Estimates for ideal, clean interfaces

compound & theory & separation work [J/m2] \\
\hline
CaAg(001)/MoSi₂(001) junction & surrogate r2SCAN+rVV10 & 2.17 \\